Rough figures, taken from calculations and perturbed at random

Calculations on V_O–H_i in alpha-quartz silica (P3221, trigonal) with approximate DFT-HSE06 (remark: v_O–H_i(+3) is lower with its parts further apart; v_O–H_i(+3) may not be converged) yield a (3+/+) transition level above the valence band of 1.47 eV.
Calculations on La_Hf–Zr_Hf in m-hafnium oxide with approximate DFT-HSE06 yield a (0/−) acceptor level above the valence band of 0.95 eV.
Calculations on S_N–N_i in gallium nitride with approximate DFT-HSE06 yield a (+/0) donor level above the valence band of 1.07 eV.
Calculations on Zr_Al–H_i in alpha-alumina with approximate DFT-HSE06 yield a (0/−) acceptor level above the valence band of 7.52 eV.